Task: estimate the ML-r²SCAN result for tetragonal Ca₂Cu₃GaGe₄ [P4̄m2].
Answer: bulk modulus 82 GPa

Task: estimate the ML-r²SCAN result for Ti8Ga2SnCN4 [I-4m2].
Answer: bulk modulus 181 GPa